Machine-learning estimates for real and hypothetical materials:

When the point defect Va_Hg^0 in Hg3 O7 Te1 V1 (space group No. 107) (under mercury-rich conditions) is calculated with ML-r²SCAN+U, the E_form is 0.66 eV.
When the point defect v_Si^0 in Se5 Si1 Tb5 (space group No. 12) (under silicon-rich conditions) is calculated with ML-r²SCAN+rVV10, the E_form is 3.14 eV.
When the point defect v_Au^0 in Au6 Pd1 Zn2 (space group No. 136) (under gold-rich conditions) is calculated with ML-r2SCAN meta-GGA, the E_form is 0.51 eV.
When the point defect v_O^0 in NaHSO4·H2O (space group No. 9) (under oxygen-rich conditions) is calculated with ML-r²SCAN+rVV10, the E_form is 2.47 eV.
We ran ML-r2SCAN meta-GGA on a neutral Se vacancy in AgCd2AlSe4 (space group I-42m) (Se-rich) and found that its E_form is 2.87 eV.
We ran ML-r2SCAN meta-GGA on the point defect v_O^0 in Bi6 O12 Sb1 (space group No. 148) (under oxygen-rich conditions) and found that its E_form is -0.37 eV.
We ran ML-r²SCAN+U on the point defect v_Si^0 in dicalcium silicate (space group No. 62) (under silicon-rich conditions) and found that its E_form is 13.53 eV.
We ran ML-r²SCAN+U on the point defect v_O^0 in Ca3 Cr1 O6 Sc1 (space group No. 167) (under oxygen-rich conditions) and found that its E_form is 6.34 eV.
When a neutral Ag vacancy in La3AgPbS3 (space group Cc) (Ag-rich) is calculated with ML-r2SCAN meta-GGA, the E_form is 0.19 eV.
We ran ML-r²SCAN+rVV10 on the point defect v_Cu^0 in Cu1 S2 Y1 (space group No. 115) (under copper-rich conditions) and found that its E_form is 0.31 eV.
When a neutral As vacancy in Ba10Co2Ni3As10Au5 (space group P-6m2) (As-rich) is calculated with ML-r²SCAN+rVV10, the E_form is 2.58 eV.
When the point defect v_O^0 in Al4 O9 Sr3 (space group No. 2) (under oxygen-rich conditions) is calculated with ML-r2SCAN meta-GGA, the E_form is 6.37 eV.
We ran ML-r2SCAN meta-GGA on the point defect v_N^0 in N2 Ta1 Y1 (space group No. 194) (under nitrogen-rich conditions) and found that its E_form is 4.52 eV.
When the point defect v_Li^0 in Li1 Si31 Y16 (space group No. 42) (under lithium-rich conditions) is calculated with ML-r2SCAN meta-GGA, the E_form is 0.92 eV.
We ran ML-r2SCAN meta-GGA on the point defect v_Ca^0 in monocalcium aluminate (space group No. 33) (under calcium-rich conditions) and found that its E_form is 10.63 eV.
We ran ML-r2SCAN meta-GGA on a neutral In vacancy in SmInGe (space group Pnma) (In-rich) and found that its E_form is 0.36 eV.
When the point defect v_Rh^0 in rhodium diantimonide (space group No. 123) (under rhodium-rich conditions) is calculated with ML-r2SCAN meta-GGA, the E_form is 2.34 eV.
When the point defect v_Pt^0 in La1 Pt2 Si2 Y1 (space group No. 164) (under platinum-rich conditions) is calculated with ML-r2SCAN meta-GGA, the E_form is 2.88 eV.
When a neutral Zn vacancy in BaPt2Zn5 (space group Immm) (Zn-rich) is calculated with ML-r2SCAN meta-GGA, the E_form is 0.93 eV.
We ran ML-r²SCAN+rVV10 on the point defect v_Zn^0 in ordered Zn0.25Cd0.75Se (space group No. 215) (under zinc-rich conditions) and found that its E_form is 3.85 eV.
We ran ML-r2SCAN meta-GGA on the point defect v_O^0 in Ca3 Co1 O6 Rh1 (space group No. 167) (under oxygen-rich conditions) and found that its E_form is 3.37 eV.
We ran ML-r2SCAN meta-GGA on the point defect v_O^0 in Cu8 O7 (space group No. 8) (under oxygen-rich conditions) and found that its E_form is 2.06 eV.
We ran ML-r2SCAN meta-GGA on the point defect v_Pt^0 in Ca1 Pt5 Si1 (space group No. 123) (under platinum-rich conditions) and found that its E_form is 0.86 eV.
We ran ML-r²SCAN+rVV10 on the point defect v_Cr^0 in Cr2 Li1 Te6 Ti1 (space group No. 164) (under chromium-rich conditions) and found that its E_form is 2.53 eV.
When the point defect v_N^0 in N5 Sc1 Zr4 (space group No. 166) (under nitrogen-rich conditions) is calculated with ML-r2SCAN meta-GGA, the E_form is 3.55 eV.
When the point defect v_Te^0 in As6 Co4 In3 Na3 Te2 (space group No. 81) (under tellurium-rich conditions) is calculated with ML-r²SCAN+rVV10, the E_form is 2.26 eV.
We ran ML-r2SCAN meta-GGA on the point defect v_N^0 in Al1 Mg2 N3 Zn1 (space group No. 194) (under nitrogen-rich conditions) and found that its E_form is 2.70 eV.
When the point defect v_Ni^0 in Ni2 Pd1 Se6 (space group No. 12) (under nickel-rich conditions) is calculated with ML-r²SCAN+rVV10, the E_form is 2.37 eV.
When the point defect v_As^0 in As2 Ca1 (space group No. 14) (under arsenic-rich conditions) is calculated with ML-r²SCAN+rVV10, the E_form is 1.23 eV.
When the point defect v_S^0 in Cu1 K1 La2 S4 (space group No. 63) (under sulfur-rich conditions) is calculated with ML-r2SCAN meta-GGA, the E_form is 4.14 eV.
We ran ML-r2SCAN meta-GGA on the point defect v_Ni^0 in Ni3 Sc1 (space group No. 221) (under nickel-rich conditions) and found that its E_form is 1.22 eV.
When the point defect v_O^0 in Fe1 O8 Tc2 (space group No. 12) (under oxygen-rich conditions) is calculated with ML-r2SCAN meta-GGA, the E_form is 2.90 eV.